These calculated values have been blurred a little, so none is exact

approximate HSE06 run on monoclinic HfO2, O vacancy beside Al in place of one Hf atom finished: energy lowering upon pairing, Al_Hf(-1) + v_O(+1) → Al_Hf–v_O(0) = 0.07 eV
approximate HSE06 run on wurtzite GaN, nearest-neighbour pair of the Ge_Ga substitutional defect and O on the N sublattice finished: transition level above valence band (+2/0) = 1.64 eV
approximate r2SCAN run on bixbyite Sc2O3, He on interstitial sites carrying total charge 0 finished: migration barrier (in all three dimensions) = 1.13 eV
approximate r2SCAN run on θ-Al2O3, S_O–V_O complex in charge state 0 (remark: At the highest saddle the closed shell isn't the lowest electronic state) finished: energy barrier for diffusion (excluding formation) (along [0 1 0]) = 4.12 eV
approximate HSE run on 4H-SiC, silicon-site vanadium next to the carbon self-interstitial finished: trap depth Ec − Et (+1/0) = 2.1 eV
approximate HSE06 run on hafnon, HfSiO4, complex of a vacancy left by a missing O atom and the F-on-O substitution at nearest-neighbour separation (remark: the host may rearrange around F_O(-1)) finished: pair binding energy at total charge -2 = 0.24 eV
approximate HSE06 run on wurtzite AlN, empty N lattice site with O substituting for N as its nearest neighbour finished: thermodynamic -1/-2 level above the valence band = 5.17 eV
approximate HSE06 run on quartz-type GeO2, nearest-neighbour pair of an interstitial H atom and the H_i defect (remark: the host may rearrange around H_i(-1)) finished: reaction energy gain for H_i(-1) + H_i(+1) → H_i–H_i(0) = 1.85 eV
approximate HSE06 run on cubic Y2O3 in Ia-3, single Y vacancy as a nearest neighbour of the Si-on-Y substitution (remark: the host may rearrange around Si_Y–v_Y(+1)) finished: position of the +1/-2 level above the VBM = 1.24 eV
approximate r2SCAN run on zinc-blende ZnSe, Be_Zn bound to a nearest-neighbour Zn vacancy [-2] finished: migration barrier (in all three dimensions) = 1.54 eV
approximate r2SCAN run on Ir in Fm-3m, Nb hopping via vacancies, fcc, on Ir's site, paired with a vacancy of Ir finished: migration enthalpy (in all three dimensions) = 2.68 eV
approximate HSE06 run on beta-Si3N4, Al substituting for Si immediately neighbouring the Al_Si substitutional defect finished: 0/-1 level below the conduction band minimum = 5.11 eV
approximate HSE06 run on monoclinic ZrO2, complex of Ta at a site normally held by Zr and substitutional Cl on the O site at nearest-neighbour separation finished: transition level above valence band (+1/0) = 4.49 eV
approximate HSE06 run on bixbyite In2O3, V_In-H_i complex (remark: the host may rearrange around v_In–H_i(+1)) finished: energy gain upon v_In(0) + H_i(+1) → v_In–H_i(+1) = 1.19 eV
approximate HSE06 run on periclase (MgO), nitrogen substituting for oxygen paired with scandium substituting for magnesium finished: binding energy (positive if they attract) (between neutral defects) = 5.1 eV
approximate HSE06 run on zinc-blende AlAs, nearest-neighbour configuration of O at a site normally held by As and the Al monovacancy (remark: v_Al can rearrange into a lower defect) finished: pair binding energy at total charge 0 = 1.73 eV
approximate HSE06 run on zinc-blende GaAs, nearest-neighbor pair of Te on the As site and Mg replacing a Ga atom finished: binding energy (positive if they attract) (Mg_Ga(-1) + Te_As(+1) → Mg_Ga–Te_As(0)) = 0.56 eV
approximate r2SCAN run on rock-salt TaC, vacancy-mediated Zn_Ta (V_Ta partner) (remark: The lowest form has the vacancy as far from the guest as the definition allows, so they may repel, and be kept together only by the definition) finished: diffusion barrier (in all three dimensions) = 4.91 eV
approximate HSE06 run on β-Ga2O3, complex of Al in place of one Ga atom and a S atom occupying an O site finished: binding energy for Al_Ga(0) + S_O(+2) → Al_Ga–S_O(+2) = -0.62 eV
approximate HSE06 run on germanium, S_Ge-H_i pair finished: complex binding energy for total charge +1 = 1.59 eV
approximate HSE06 run on C in Fd-3m, nearest-neighbour pair of S at a site normally held by C and the Ge-on-C substitution finished: thermodynamic +2/+1 level above the valence band = 2.64 eV
approximate HSE06 run on rutile SnO2 in P42/mnm, Nb on Sn's site next to a vacancy of Sn (remark: the host may rearrange around Nb_Sn–v_Sn(0); Nb_Sn–v_Sn can rearrange into a lower defect; the host may rearrange around v_Sn(-1); v_Sn can rearrange into a lower defect) finished: fixed-charge binding energy for Nb_Sn(+1) + v_Sn(-1) → Nb_Sn–v_Sn(0) = 2.2 eV
approximate r2SCAN run on bulk 2H-tungsten disulphide, diffusion of interstitial vanadium, charge state +2, unpaired electrons: 3 (remark: r2SCAN's barrier changed by -0.15 eV from the smaller supercell to the larger, so it may not be converged in the cell's size) finished: migration barrier (within the (0 0 1) plane) = 1.11 eV
approximate HSE06 run on HfZrO4 in Pc, Ga replacing a Hf atom next to a vacant O site, an ordered alloy finished: binding energy (positive if they attract) (Ga_Hf(0) + v_O(+2) → Ga_Hf–v_O(+2)) = 0.88 eV
approximate HSE06 run on cubic InP in F-43m, substitutional S on the P site and O at a site normally held by P side by side (remark: the host may rearrange around O_P–S_P(0)) finished: energy of the +2/0 transition above the valence band top = 0.91 eV
approximate HSE06 run on diamond cubic Si in Fd-3m, Li_i interstitial beside a B_Si substitution finished: binding energy (positive if they attract) (B_Si(-1) + Li_i(+1) → B_Si–Li_i(0)) = 0.59 eV
approximate HSE06 run on La2O3 in P-3m1, C migration by the interstitial mechanism, hexagonal, charge +4 (remark: The lowest form's or the saddle's largest moves, in the smaller cell and then in HSE06, add up to over 0.8 Å, so HSE06's value is less sure) finished: migration enthalpy (within the (0 0 1) plane) = 1.92 eV
approximate HSE06 run on alpha-quartz SiO2, C_O-Na_i complex finished: position of the 0/-1 level above the VBM = 4.72 eV
approximate r2SCAN run on BAs in F-43m, Cl_int with charge -1, zinc-blende finished: long-range migration barrier (in all three dimensions) = 1.19 eV